1. CdBrCl (space group C2/m): ML-r²SCAN+rVV10 mh 1.74 m_e
2. BaAlCrO4 (space group R3m): ML-r²SCAN+U mh 6.0 m_e